monolayer GaSe on Rh(111) | ML-r2SCAN+rVV10 with HSE06 band edges (remark: this method failed a lab check) | electron barrier: 1.07 eV